{"formula": "Ir5Ge4", "sg": "P4/m", "case": "(132) slab", "xc": "ML-r²SCAN", "work function [eV]": 4.91}
{"formula": "YVBiPd", "sg": "Pm-3m", "case": "(210) slab", "xc": "ML-r²SCAN", "work function [eV]": 3.62}